A fitted model's guesses for materials that may not exist (not calculations).

RbMgI3 in P63/mmc, (11-21)-oriented surface / ML-r2SCAN+rVV10 / ionization potential: 6.11 eV
BiInMoO6 in P-31c, (0001) surface / ML-DFT-r2SCAN / ionization potential: 5.58 eV
NaInS2 in I-42d, (110)-oriented surface / ML-DFT-r2SCAN / ionization potential: 6.04 eV
Ca2SnP2 in P21/c, (11-1)-oriented surface / ML-DFT-r2SCAN / ionization potential: 3.76 eV